## Sr3CaIn14Pt (space group #139)
ML-r²SCAN results
max. phononic bandgap width: 5 cm-1

## Mg3ScBiB12O25 (space group #65)
ML-r²SCAN results
max. phononic bandgap width: 46 cm-1